Q: What does ML-r2SCAN with HSE06 band edges give for Ga at the Se position in BiRhSe [P2₁3] (at the defect's most favorable μ limit) (remark: further charges may be stable)?
A: The formation energy ΔEf with the Fermi level at the center of the bandgap is 0.93 eV.

Task: estimate the ML-r2SCAN+rVV10 with HSE06 band edges result for Sb at the Se position in bismuth(III) selenide (Bi₂Se₃) [C2/m] (at the defect's most favorable μ limit) (remark: further charges may be stable).
Answer: formation energy ΔEf with the Fermi level at the center of the bandgap 0.87 eV